Surrogate-model predictions

We ran surrogate r2SCAN on vacancy-assisted Mg on C sites (with V_C) [-4] in C (diamond-cubic) and found that its activation energy for migration is 7.49 eV.
When Sn interstitial in the +4 charge state in zinc-blende AlAs is calculated with ML-estimated HSE06, the migration barrier is 2.13 eV.
When Sn on interstitial sites with charge -2 in zinc-blende GaSb is calculated with surrogate r2SCAN, the migration barrier is 0.95 eV.
When Mo on interstitial sites carrying total charge +2 in SiC (3C) is calculated with ML-HSE06, the migration energy is 2.45 eV.
We ran estimated HSE06 on Ta migration by the interstitial mechanism in Al2O3 [R-3c] (corundum, charge +1) and found that its rate-limiting migration barrier is 2.78 eV.
We ran surrogate HSE06 on Ag substituting Zn and migrating via a Zn vacancy in charge state -1 in ZnTe (zinc-blende) and found that its migration energy is 1.35 eV.
When interstitial Te carrying total charge +2 in bixbyite In2O3 is calculated with surrogate r2SCAN, the migration barrier is 1.3 eV.
We ran estimated HSE06 on Pd migration by the interstitial mechanism in ZnS [F-43m] (zinc-blende, charge +1) and found that its migration energy is 0.33 eV.
We ran ML-HSE06 on mobile interstitial Pd in the 0 charge state in Sc2O3 (bixbyite) and found that its migration enthalpy is 0.81 eV.
We ran ML-predicted HSE06 on Se-site Te with an adjacent Se vacancy in charge state 0 in zinc-blende ZnSe and found that its kinetic barrier to long-range diffusion is 2.37 eV.
When mobile interstitial O [+2] in wurtzite GaN is calculated with ML-r2SCAN, the migration barrier is 1.94 eV.
We ran surrogate r2SCAN on the interstitial Ti atom in the +4 charge state in In0.5Ga0.5As, with In and Ga in alternate (001) planes (the real alloy is mostly random) and found that its energy barrier for diffusion (excluding formation) is 1.54 eV.
When Co(i)^+3 in wurtzite ZnO is calculated with ML-HSE06, the migration barrier is 1.14 eV.
We ran surrogate HSE06 on Ga interstitial with charge +1 in WS2 (bulk 2H) and found that its migration enthalpy is 1.31 eV.
We ran estimated r2SCAN on Te substituting Ni and migrating via a Ni vacancy in fluorite-type NiSi2 and found that its long-range migration barrier is 3.42 eV.
When interstitial Fe atoms [0] in YOF (rhombohedral) is calculated with ML-estimated HSE06, the migration barrier is 1.63 eV.
We ran ML-estimated r2SCAN on the +2 state of Ru in interstitial configuration in Ge (diamond-cubic) and found that its hopping barrier for long-range diffusion is 0.91 eV.
When interstitially diffusing Ni in the 0 charge state in TiO2 (rutile) is calculated with ML-HSE06, the activation energy for migration is 0.49 eV.
When Cr_int, q = +2 in Ga2O3 [C2/m] (β-phase) is calculated with estimated r2SCAN, the migration barrier is 0.77 eV.
When interstitially diffusing Mn, q = 0 in HfO2 (monoclinic) is calculated with ML-estimated r2SCAN, the migration energy is 2.41 eV.
When F on interstitial sites in TiSi2 (C54) is calculated with surrogate r2SCAN, the migration barrier is 0.74 eV.
When migration of the vanadium interstitial in Si [Fd-3m, no. 227] (diamond-cubic, singly negative) is calculated with estimated DFT-HSE06, the migration barrier is 1.44 eV.
When Ga on the Ta site paired with a Ta vacancy in Ta [Im-3m] (bcc) is calculated with ML-r2SCAN, the migration barrier is 0.95 eV.
When interstitial Cd, q = 0 in GeO2 (rutile) is calculated with estimated r2SCAN, the migration barrier is 0.48 eV.
When Ti migration by the vacancy mechanism in BAs [F-43m] (zinc-blende, on B's site, paired with a vacancy of B, charge 0) is calculated with ML-r2SCAN, the rate-limiting migration barrier is 4.07 eV.
When the interstitial Fe atom carrying total charge 0 in SiO2 [P3221] (α-quartz) is calculated with surrogate HSE06, the migration barrier is 0.25 eV.
We ran surrogate r2SCAN on As migration by the vacancy mechanism in Si3N4 [P63/m] (β-phase, on N's site, paired with a vacancy of N, charge -1) and found that its hopping barrier for long-range diffusion is 4.8 eV.
When interstitial Zr atoms, q = +4 in LiTaO3 (rhombohedral) is calculated with ML-r2SCAN, the migration barrier is 3.5 eV.
When migration of interstitial bromine in SnO2 [P42/mnm] (rutile, charge +3) is calculated with estimated r2SCAN, the migration energy is 1.17 eV.
We ran estimated HSE06 on the 0 state of diffusing B interstitials in orthorhombic Si2N2O and found that its energy barrier for diffusion (excluding formation) is 1.84 eV.
We ran ML-estimated r2SCAN on W_int [+4] in CdTe (zinc-blende) and found that its migration barrier is 1.32 eV.
We ran ML-estimated HSE on vanadium hopping between interstitial positions in bulk 2H-WSe2 [P63/mmc, hexagonal] (singly positive) and found that its migration barrier is 1.28 eV.